Estimates, from a fitted model

Columns: ML-estimated direct band gap [electronvolts]; ML-estimated volume per atom [Å³]; ML-estimated thermal conductivity [W/(m K)]
SbNO: 3.03, 17.89, 5.9
BiSCl<sub>0.7</sub>I<sub>0.3</sub>: 1.94, 26.8, 0.75
Mg<sub>0.1</sub>As<sub>0.9</sub>: 1.15, 23.0, 2.18
orthorhombic Sr<sub>3</sub>GeS<sub>5</sub> (#62): 3.34, 25.1, 1.20
monoclinic Ir(SiSb)<sub>3</sub> (#4): 1.15, 21.6, 6.3
Mn<sub>3</sub>Ag<sub>2</sub>Si<sub>2</sub>S<sub>8</sub>: 2.81, 20.8, 1.00
Na<sub>6</sub>MnO<sub>4</sub>: 2.57, 14.20, 3.64
KIn<sub>0.7</sub>Ti<sub>0.3</sub>O<sub>2</sub>: 4.53, 15.00, 1.95
Na2Sr6TePd3O16: 2.41, 13.19, 1.62
GeS0.13Se0.87 (Pnma): 1.23, 22.6, 1.39
PRbN<sub>2</sub>: 5.53, 14.55, 5.4
Fe<sub>0.94</sub>Co<sub>0.06</sub>Sb<sub>2</sub>: 0.03, 20.2, 3.61
Sn<sub>0.83</sub>In<sub>0.17</sub>S: 1.43, 24.5, 0.75
Sr(ReO<sub>4</sub>)<sub>2</sub>: 4.74, 16.29, 1.96
KGe2: 0.92, 27.3, 7.3
Zn<sub>2</sub>Sb<sub>2</sub>Te<sub>5</sub>: 0.76, 30.3, 0.86
B<sub>5</sub>H<sub>9</sub>PtBr<sub>2</sub>N<sub>3</sub>: 4.10, 12.04, 2.40
KIn<sub>5</sub>S<sub>8</sub>: 2.70, 23.4, 1.66
Ca<sub>2</sub>MoSe<sub>4</sub>: 1.36, 25.5, 1.61
orthorhombic GeS<sub>0.4</sub>Se<sub>0.6</sub> (#62): 1.32, 21.8, 1.44
Ge<sub>0.96</sub>Sb<sub>0.04</sub>: 0.68, 23.1, 10.2
SnZr<sub>0.61</sub>Ti<sub>0.39</sub>Se<sub>3</sub>: 0.80, 25.1, 0.79
trigonal K<sub>2</sub>PdN<sub>2</sub> (#164): 1.90, 19.84, 3.36
Cs<sub>3</sub>CoO<sub>3</sub>: 2.04, 24.8, 0.82
LiSmS<sub>2</sub>: 3.58, 21.3, 2.14
BiNiW<sub>2</sub>O<sub>8</sub>: 2.99, 12.19, 2.10
Cs<sub>4</sub>BaAlBiBr<sub>12</sub>: 3.62, 38.4, 0.216
Pr0.05Ga0.95Se: 2.11, 24.8, 6.7
IrSb<sub>3</sub>As<sub>3</sub>: 0.39, 23.0, 2.97
Ge<sub>0.96</sub>Sn<sub>0.04</sub>S: 1.55, 21.1, 1.49
Mg0.03Ge0.97: 0.82, 23.1, 10.9